Estimated by a model fitted to DFT

{"compound": "HfO2", "space_group": "Pca21", "system": "Ti-on-Hf substitution with the Fe-on-Hf substitution as its nearest neighbour", "method": "ML-estimated HSE06", "neutral complex dissociation energy [eV]": 0.16}
{"compound": "4H-silicon carbide", "space_group": "P63mc", "system": "vanadium replacing silicon adjacent to gold replacing carbon", "method": "ML-HSE06", "E_bind for neutral pair from neutral constituents (positive if bound) [eV]": 1.82}